Crystal	Space group	System	Theory	Remark	Result
SnO monolayer in contact with HfTe2	-	-	ML-r2SCAN+rVV10	-	unrelaxed work of separation 0.2 J/m²
Na4BaSi2Te6	P1	-	ML-r2SCAN+rVV10	-	hole mass 2.0 m_e
N6 P1 Ta1 Th2	P2_1/c, #14	-	ML-DFT (r2SCAN)	-	bulk modulus 236 GPa
ScTi2	P6222	-	ML-r2SCAN, quasi-harmonic to first order	-	mean linear thermal expansion at 300 K by r2SCAN 9 10⁻⁶/K
ZnO/AlGaN (Al content 6.25%) heterojunction grown on Al0.1875Ga0.8125N(0001)	-	-	ML-HSE06 + spin-orbit coupling	this method failed a lab check	electron barrier from the first layer into the second 0.4 eV
Mo5 Ti1 Zr6	Cmmm, #65	-	ML-DFT (r2SCAN)	-	predicted band gap 0.0 eV
amorphous As43Se51B6	-	-	ML-r2SCAN+rVV10	a learned potential made the glass	density 4.3 g/cm³
Ca3 La4 Mg5 Rh14	Immm, #71	-	ML-DFT (r2SCAN)	-	formation energy -0.5 eV per atom
YAuSe2	Ima2	-	ML-DFT (r2SCAN)	-	predicted band gap 0.9 eV
Mg1 Mn16 Nb6 Zr1	P1, #1	-	ML-DFT (r2SCAN)	-	predicted band gap 0.0 eV
Si0.875Sn0.125/Si0.78125Ge0.21875 on Si0.25Ge0.75(001)	-	-	ML-HSE06 + spin-orbit coupling	this method failed a lab check	hole barrier from the first layer into the second 0.0 eV
Sr3LaYS6	R-3c	-	ML-hybrid DFT (HSE06)	-	predicted band gap 3.4 eV
Bi1 Fe2 O4	Fd-3m, #227	-	ML-DFT (r2SCAN)	without LO-TO splitting	highest zone-center phonon frequency 601 cm⁻¹
Ga2AsP channel with an a-SiO2 dielectric	-	-	ML-r2SCAN with hybrid band edges	a learned potential made the glass; this method failed a lab check	electron barrier 3.5 eV
P1 Rb1 S4 Sr1	P6_3/m, #176	-	ML-r2SCAN+rVV10	-	bulk modulus 24 GPa
Ge0.03Si0.15Te0.57Se0.25 glass	-	-	ML-r2SCAN+D3	a learned potential made the glass	formation energy -0.1 eV/atom
Ag0.34Ge0.24As0.22Se0.2 glass	-	-	ML-DFT (r2SCAN)	a learned potential made the glass	static dielectric constant 24
Ge1 Te5 Y6	C2/m, #12	-	ML-r2SCAN+rVV10	-	shear modulus 36 GPa
K1 S3 Sc1 Zn1	Cmcm, #63	antisite S on the K sublattice (S_K), in the growth that favours it most	ML-r2SCAN+rVV10 with HSE06 band edges	further charges may be stable	formation energy with Fermi level in mid gap 1.2 eV
aluminium phosphide (AlP)	P6_3mc, #186	(10-10) face	ML-DFT (r2SCAN)	-	ionization potential 5.9 eV
Bi2 C1 (21-1)	P2, #3	-	ML-RPBE	-	adsorption energy of H by RPBE 0.3 eV
amorphous Ga39Ti26Ta23Y12 oxide	-	-	ML-hybrid DFT (HSE06)	a learned potential made the glass	predicted gap with tail states 4.5 eV
amorphous Si57Mg29Sr14 oxynitride with 25% N	-	-	ML-DFT (r2SCAN)	a learned potential made the glass	formation energy -2.5 eV/atom
B1 Ge2 Ru5 (310)	I4/mcm, #140	-	ML-DFT (r2SCAN)	-	work function 4.7 eV
In12 La2 Pd7	P-6, #174	-	ML-DFT (r2SCAN)	-	formation energy -0.6 eV per atom
Cl1 Cs1 O3 U1	P2_1/m, #11	-	ML-DFT (r2SCAN)	-	mean electron effective mass 25 electron masses
As1 Cr1 S1	Pca2_1, #29	-	ML-hybrid DFT (HSE06)	-	electronic permittivity 12
Be1 Ca1 Co2 Fe2 O8	Fd-3m, #227	-	ML-r2SCAN+U	-	predicted band gap 1.8 eV
As1 S3 Sc1	P2_1/m, #11	-	ML-DFT (r2SCAN)	-	electronic permittivity 8
Cs3 K3 Mo10 O33 (101)	Fddd, #70	-	ML-DFT (r2SCAN)	-	ionization potential 6.9 eV
Ba2 Bi1 La1 O6	C2, #5	-	ML-DFT (r2SCAN)	-	electronic permittivity by r2SCAN 4.4
Ca1 O9 P3 Tl1	Pnma, #62	antisite Tl on the Ca sublattice (Tl_Ca)	ML-DD-RSH-CAM	further charges may be stable	transition level above valence band (0/-1) 3.0 eV